Predictions of a model fitted to DFT for known or invented materials (not simulated directly).

Calculations on the AlₓGa₁₋ₓSb (x = 0.9375)–In₀.₀₆₂₅Al₀.₃₁₂₅Ga₀.₆₂₅Sb heterointerface, pseudomorphic on In₀.₁₂₅Al₀.₈₇₅Sb(001) with ML-HSE06 with spin–orbit coupling (remark: this method failed a lab check) yield a CBO (In₀.₀₆₂₅Al₀.₃₁₂₅Ga₀.₆₂₅Sb relative to Al₀.₉₃₇₅Ga₀.₀₆₂₅Sb) of -0.34 eV.
With ML-r2SCAN+U, we obtain for the (101) surface of Rb2Cu3O4 [C2/m] a surface energy σ of 0.41 J/m2.
With ML-HSE06 with spin–orbit coupling, we obtain for Al0.4375Ga0.5625As0.375P0.625/In0.5Ga0.5As0.625P0.375 on Ge(110) (remark: this method failed a lab check) a VBO (Al₀.₄₃₇₅Ga₀.₅₆₂₅As₀.₃₇₅P₀.₆₂₅ relative to In₀.₅Ga₀.₅As₀.₆₂₅P₀.₃₇₅) of -0.45 eV.
Calculations on V_I in orthorhombic Na₂(OH)I [Pnma, no. 62] with ML-r2SCAN with HSE06 band edges (remark: further charges may be stable) yield a (0/−) CTL above the VBM of 4.62 eV.